# Neural-network predictions (not calculations)

Compound & Space group & System & Functional & Remark & Result \\
\hline
Mg32PtV7O40 & P2/m, no. 10 & - & ML-r²SCAN+U & - & elastic constant C66 128.4 GPa \\
BaCr(VH4)2 & C2/m, no. 12 & at 300 K & ML-r²SCAN+U & - & phonon frequency below which 90% of the heat is carried 210 cm⁻¹ \\
CaSb2Ga4 & C2/m, no. 12 & - & ML-DFT (r2SCAN) & - & dip reflectivity R_dip 53.6 % \\
Sr4La2Sb3O2 & I4/mmm, no. 139 & - & ML-r²SCAN+rVV10 & - & B/G 1.75 \\
LaTi3MnIrW & P321, no. 150 & - & ML-DFT (r2SCAN) & - & interband part of Im ε(ω) at a photon energy of 5 eV 10.7 \\
ClOF3 & P2_12_12_1, no. 19 & (001) surface plane, from the bulk band edges & ML-hybrid DFT (HSE06) & - & E_vac − E_CBM 4.69 eV \\
V2Ga8Ag11 & P1, no. 1 & - & ML-DFT (r2SCAN) & - & vibrational Helmholtz energy A_vib at 600 K -204 meV atom⁻¹ \\
SrMg4S8 & R-3m, no. 166 & (01-15) surface plane, from the bulk band edges & ML-r²SCAN+U & - & E_vac − E_CBM 3.16 eV \\
Sc2Zr & Cmcm & - & ML-DFT (r2SCAN) & - & 400–700 nm absorption cross section per volume of a sphere in water in the small-particle limit 14.6 μm²/μm³ \\
Be3(BO3)As & P6_3/mmc, no. 194 & - & ML-DFT (r2SCAN) & - & average longitudinal optical (LO) phonon energy 93.2 meV \\
melt-quenched amorphous Te-Ba-Ca-B-O-N (cation ratio Te:Ba:Ca:B = 40:35:18:7, N/(N+O) = 0.28) & - & - & ML-r²SCAN with HSE06's shift & a learned potential made the glass; this method failed a lab check & refractive index at 633 nm 2.023 \\
FeAl2F9 & P-3m1, no. 164 & - & ML-r²SCAN+U & - & conduction-band density-of-states effective mass 35 m0 \\
WIr3/β-Ga2O3(010) metal-semiconductor junction & - & - & ML-r²SCAN with HSE06 band edges & this method failed a lab check & p-SBH 3.35 eV \\
Ge6H8N2O6 & C2/c, no. 15 & - & ML-r²SCAN+rVV10 & - & energy separation to the next conduction band 0.25 eV \\
CaSn2S4 & Ama2, no. 40 & - & ML-r²SCAN+rVV10 & - & density ρ 3.87 g/cc \\
MnClF & P4_12_12, no. 92 & - & ML-r²SCAN+U & - & maximum phonon gap 5 cm⁻¹ \\